Estimated by a model fitted to DFT

Calculations on Ta(110) on a TaN-terminated tungsten carbide-structured TaN(101̄1) substrate with ML-predicted r2SCAN+rVV10 (remark: this method has passed no lab check, and failed one on pairs that react) yield a W_sep of 5.02 J m-2.